* Li2Te3Ti [C2/m, no. 12], Ti monovacancy, defect formation energy minimized over growth conditions: ML-r2SCAN with HSE06 band edges (remark: further charges may be stable) formation energy for EF in the middle of the band gap 1.1 eV
* CuLiO2Se2Sm2 [P-4m2, no. 115]: ML-r²SCAN G 44 GPa